Estimates for ideal, clean interfaces

surrogate r2SCAN+rVV10 predicts that Fm-3m Rh(111)/Fm-3m CaF2(111) (remark: this method failed a lab check: work of separation) has a work of interfacial separation of 0.5 J m-2.

surrogate r2SCAN+rVV10 predicts that P2_1/m ZrTe3(001)/P6_3/mmc Re(0001) has a work of interfacial separation of 1.75 J m-2.

surrogate r2SCAN+rVV10 gives I41/amd WB(001) on R-3 BiI3(0001) (remark: this method failed a lab check: work of separation) a work of interfacial separation of 0.37 J m-2.

surrogate r2SCAN+rVV10 gives Pm-3m TbHg(110)/I4_1/amd HfSiO4(101) (remark: this method failed a lab check: work of separation) a work of interfacial separation of 2.03 J m-2.

surrogate r2SCAN+rVV10 gives the Co(0001)/N-terminated antiperovskite-type Ti3AlN(001) interface (remark: this method has passed no lab check, and failed one on pairs that react) a work of separation (WoS) of 3.48 J m-2.

surrogate r2SCAN+rVV10 predicts that Fd-3m LaNi2(110)/Fm-3m Rb2Se(110) (remark: this method failed a lab check: work of separation) has a work of interfacial separation of 0.63 J m-2.

surrogate r2SCAN+rVV10 gives Pnma Ca2Ge(001)/R-3m BaGeF6(01-12) a work of interfacial separation of 1.34 J m-2.

surrogate r2SCAN+rVV10 predicts that P6/mmm YB2(11-20)/Fm-3m Co2MnSi(110) has a work of interfacial separation of 3.21 J m-2.

surrogate r2SCAN+rVV10 predicts that P6_3/mmc Zr3Al3C5(0001)/Pnma Ca3AsN(110) (remark: this method failed a lab check: work of separation) has a work of interfacial separation of 1.09 J m-2.

surrogate r2SCAN+rVV10 gives In(101) on PdCoO2(01−12) (delafossite structure) (remark: this method has passed no lab check, and failed one on pairs that react) a work of separation (WoS) of 1.53 J m-2.

surrogate r2SCAN+rVV10 gives Pm-3n V3Si(100)/Fm-3m Cs2TeCl6(100) (remark: this method failed a lab check: work of separation) a work of interfacial separation of 0.65 J m-2.

surrogate r2SCAN+rVV10 predicts that Fm-3m YSe(100)/I4/mmm La2BiO2(101) has a work of interfacial separation of 1.08 J m-2.